crystal	space group	case	theory	remark	(+/0) donor level above the valence band [eV]
rhombohedral AlLaO3	R-3c, no. 167	cobalt substituting for lanthanum	ML-DFT-HSE06	further charges may be stable	0.30
trigonal O2Si	P3221, no. 154	phosphorus substituting for silicon	ML-DFT-HSE06	further charges may be stable	6.05
tetragonal AgGaS2	I-42d, no. 122	carbon substituting for gallium	ML-DFT-HSE06	further charges may be stable	1.61
orthorhombic O4SnZn2	Imma, no. 74	holmium substituting for zinc	ML-DFT-HSE06	further charges may be stable; 4f levels left out	2.79
cubic Cd4Se3Te	P-43m, no. 215	fluorine substituting for tellurium	ML-DD-RSH-CAM	further charges may be stable	1.85
monoclinic As2Cd3O8	P21/c, no. 14	indium substituting for cadmium	ML-DD-RSH-CAM	further charges may be stable	5.11
monoclinic CK2O3	C2/c, no. 15	sodium substituting for potassium	ML-r2SCAN with HSE06 band edges	further charges may be stable	1.04
orthorhombic N3TaTh	Pmn21, no. 31	tantalum on the nitrogen site	ML-r2SCAN with HSE06 band edges	further charges may be stable	1.67
orthorhombic AgAsO4Sr	Cmcm, no. 63	tungsten substituting for arsenic	ML-DD-RSH-CAM	further charges may be stable	4.33
tetragonal Cd3Mg2S4Se	I-4m2, no. 119	aluminum substituting for magnesium	ML-DFT-HSE06	further charges may be stable	2.60
triclinic AgAs2CuPt2S4	P-1, no. 2	arsenic on the platinum site	ML-r2SCAN with HSE06 band edges	further charges may be stable	0.55
monoclinic CaO11P4	P21/c, no. 14	oxygen vacancy	ML-DFT-HSE06	further charges may be stable	2.18
ilmenite-type CaO3Sn	-	nickel substituting for tin	ML-r2SCAN with HSE06 band edges	further charges may be stable	0.93
orthorhombic BaO3Te	Pnma, no. 62	oxygen self-interstitial	ML-DFT-HSE06	further charges may be stable	0.83
K2TeO3	P-3	Nd on Te's site	ML-DFT-HSE06	further charges may be stable; 4f levels left out	2.27
monoclinic HfS3	P21/m, no. 11	nitrogen substituting for sulfur	ML-DD-RSH-CAM	further charges may be stable	0.57